Estimated by a model fitted to DFT

ML-r²SCAN gives tantalum diffusing interstitially in θ-Al2O3 (net charge 0) a migration barrier of 0.7 eV.
ML-HSE predicts that the indium–vacancy pair moving on the zirconium sublattice in tetragonal ZrO2 (net charge -5) has a migration barrier of 2.73 eV.
surrogate r²SCAN predicts that Zr migration by the interstitial mechanism in Si (Fd-3m) (diamond-cubic, charge 0) has a migration barrier of 2.18 eV.
surrogate r²SCAN gives Re migration by the vacancy mechanism in ZnTe (F-43m) (zinc-blende, on Zn's site, paired with a vacancy of Zn, charge 0) a migration barrier of 1.79 eV.
estimated HSE predicts that yttrium diffusing interstitially in ZnO (triply positive) has a migration barrier of 1.13 eV.
surrogate r²SCAN predicts that Si migration by the interstitial mechanism in HfO2 (P21/c) (monoclinic, charge -2) has a migration barrier of 1.95 eV.
ML-predicted r²SCAN gives the selenium–vacancy pair moving on the nitrogen sublattice in AlN (net charge 0) a migration barrier of 5.19 eV.
surrogate r²SCAN predicts that tantalum diffusing interstitially in GaP (triply positive) has a migration barrier of 1.61 eV.
ML-predicted r²SCAN predicts that Hf migration by the interstitial mechanism in SnO2 (P42/mnm) (rutile, charge +2) has a migration barrier of 1.75 eV.
ML-predicted r²SCAN gives molybdenum diffusing interstitially in fluorite-type CaF2 (doubly positive) a migration barrier of 1.78 eV.
estimated r²SCAN predicts that S migration by the vacancy mechanism in Nb (Im-3m) (bcc, on Nb's site, paired with a vacancy of Nb) has a migration barrier of 1.14 eV.
surrogate r²SCAN predicts that indium diffusing interstitially in 4H-SiC (net charge 0) has a migration barrier of 1.92 eV.
ML-estimated r²SCAN gives zinc diffusing interstitially in cuprite Cu2O (doubly positive) a migration barrier of 0.4 eV.
ML-estimated r²SCAN gives the phosphorus–vacancy pair moving on the arsenic sublattice in AlAs (singly negative) a migration barrier of 2.51 eV.
ML-estimated r²SCAN gives the fluorine–vacancy pair moving on the selenium sublattice in ZnSe (singly negative) a migration barrier of 2.21 eV.
surrogate r²SCAN predicts that zinc diffusing interstitially in β-Si3N4 (doubly positive) has a migration barrier of 0.04 eV.